Compound  Functional  Remark  Work of separation [J/m2]
NiAl(110) on Ta3N5(011) (pseudobrookite structure)  ML-r²SCAN+rVV10  this method failed a lab check  1.40
Au (111) on top of SrF2 (111)  ML-r²SCAN+rVV10  this method failed a lab check  0.43
Pt3Sn(111) on Zr-ended Zr2SnC(0001) (211 MAX structure)  ML-r²SCAN+rVV10  this method failed a lab check  4.82
CuAu(101) on Al-ended Ti2AlN(0001) (211 MAX structure)  ML-r²SCAN+rVV10  this method failed a lab check  3.07
Fe (110) on top of LaScO3 (001)  ML-r²SCAN+rVV10  this method failed a lab check  1.84
Fe (110) on top of BaF2 (110)  ML-r²SCAN+rVV10  this method failed a lab check  0.55
Ag (001) on top of NaTaO3 (001)  ML-r²SCAN+rVV10  this method failed a lab check  0.63
Ba(110) on Al-ended AlB2(10−14) (aluminium diboride structure)  ML-r²SCAN+rVV10  this method failed a lab check  1.78